Surrogate-model predictions

Calculations on P4/nmm LaSF(001) on Cmce Ba5Sb4(100) with ML-estimated r2SCAN+rVV10 yield a work of separation W_sep of 0.67 J/m^2.

Calculations on aluminum (111) on top of Cd2GeAs4 (001) with ML-estimated r2SCAN+rVV10 (remark: this method failed a lab check: work of separation) yield a work of separation W_sep of 0.84 J/m^2.

Calculations on Y4C5 (110) on top of Pd2Ge (10-10) with ML-estimated r2SCAN+rVV10 yield a work of separation W_sep of 2.78 J/m^2.

With ML-estimated r2SCAN+rVV10, we obtain for silver tetrafluoroaurate (110) on top of strontium telluride (100) a work of separation W_sep of 0.96 J/m^2.

With ML-estimated r2SCAN+rVV10, we obtain for nickel ditelluride (0001) on top of MgAl2C2 (0001) (remark: this method failed a lab check: work of separation) a work of separation W_sep of 0.79 J/m^2.

With ML-estimated r2SCAN+rVV10, we obtain for Pbcn MgTe2O5(001) on P42/nmc HfO2(100) a work of separation W_sep of 0.75 J/m^2.

Calculations on SrHg (110) on top of lanthanum oxysulfide (0001) with ML-estimated r2SCAN+rVV10 (remark: this method failed a lab check: work of separation) yield a work of separation W_sep of 0.69 J/m^2.

With ML-estimated r2SCAN+rVV10, we obtain for P63/mmc Nb2AlC(0001) on P42/mnm Ti2N(210) a work of separation W_sep of 4.63 J/m^2.

Calculations on SrGa2Te4 (010) on top of indium fluoride (10-11) with ML-estimated r2SCAN+rVV10 yield a work of separation W_sep of 0.77 J/m^2.

Calculations on dimolybdenum carbide (111) on top of TbZn (100) with ML-estimated r2SCAN+rVV10 yield a work of separation W_sep of 3.85 J/m^2.

With ML-estimated r2SCAN+rVV10, we obtain for chromia (0001) on top of cubic cadmium sulfide (111)A a work of separation W_sep of 1.01 J/m^2.

With ML-estimated r2SCAN+rVV10, we obtain for silicon (100) on top of KLaO2 (10-14) a work of separation W_sep of 1.64 J/m^2.

With ML-estimated r2SCAN+rVV10, we obtain for P4132 Nb3Al2C(100) on P63/mmc Lu(10-10) a work of separation W_sep of 3.51 J/m^2.

With ML-estimated r2SCAN+rVV10, we obtain for thallium iodide (010) on top of aluminum fluoride (01-12) a work of separation W_sep of 0.24 J/m^2.

With ML-estimated r2SCAN+rVV10, we obtain for Ag(111) on V2O5(001) (shcherbinaite structure) (remark: this method failed a lab check: a work of adhesion's change between two substrates) a work of separation W_sep of 0.82 J/m^2.

Calculations on platinum monogermanide (011) on top of Cu3Au (100) with ML-estimated r2SCAN+rVV10 yield a work of separation W_sep of 2.49 J/m^2.

Calculations on Aea2 Si2CN4(100) on R-3m AgInO2(01-12) with ML-estimated r2SCAN+rVV10 yield a work of separation W_sep of 1.36 J/m^2.

Calculations on bcc tungsten (110) on top of Ti2GaC (0001) with ML-estimated r2SCAN+rVV10 yield a work of separation W_sep of 5.17 J/m^2.

Calculations on the strontium (111)/lithium gallate (010) interface with ML-estimated r2SCAN+rVV10 (remark: this method failed a lab check: a work of adhesion's change between two substrates) yield a work of separation W_sep of 2.02 J/m^2.

With ML-estimated r2SCAN+rVV10, we obtain for zirconium diboride (10-11) on top of Gd2BiO2 (101) a work of separation W_sep of 1.61 J/m^2.

Calculations on V3B2 (201) on top of cubic strontium zirconate (100) with ML-estimated r2SCAN+rVV10 (remark: this method failed a lab check: work of separation) yield a work of separation W_sep of 2.06 J/m^2.

Calculations on Ru5Si3 (110) on top of calcium (110) with ML-estimated r2SCAN+rVV10 yield a work of separation W_sep of 3 J/m^2.

Calculations on lanthanum yttrium oxide (100) on top of strontium disulfide (112) with ML-estimated r2SCAN+rVV10 yield a work of separation W_sep of 1.43 J/m^2.

With ML-estimated r2SCAN+rVV10, we obtain for I4/mmm TiAl3(112) on Fm-3m ZrC(100) a work of separation W_sep of 2.37 J/m^2.

Calculations on V(110) on B-ended ScB2(11−21) (aluminium diboride structure) with ML-estimated r2SCAN+rVV10 (remark: this method has passed no lab check, and failed one on pairs that react) yield a work of separation W_sep of 5.3 J/m^2.

With ML-estimated r2SCAN+rVV10, we obtain for tantalum diantimonide (001) on top of lanthanum nitride (100) (remark: this method failed a lab check: work of separation) a work of separation W_sep of 1.98 J/m^2.

With ML-estimated r2SCAN+rVV10, we obtain for P4/mmm FePd(001) on P4/mmm CoPt(100) a work of separation W_sep of 5.39 J/m^2.

Calculations on the barium (110)/hafnium germanate (001) interface with ML-estimated r2SCAN+rVV10 (remark: this method failed a lab check: a work of adhesion's change between two substrates) yield a work of separation W_sep of 2.53 J/m^2.

Calculations on BaNbO3 (110) on top of iron platinum (101) with ML-estimated r2SCAN+rVV10 yield a work of separation W_sep of 1.32 J/m^2.

With ML-estimated r2SCAN+rVV10, we obtain for dihafnium silicide (001) on top of dititanium oxide (10-10) a work of separation W_sep of 4.19 J/m^2.

With ML-estimated r2SCAN+rVV10, we obtain for rubidium hexachloroplatinate (111) on top of red lead (110) a work of separation W_sep of 0.32 J/m^2.

With ML-estimated r2SCAN+rVV10, we obtain for Pnma ZrGe(010) on P63/mmc Pt2Si3(0001) a work of separation W_sep of 2.83 J/m^2.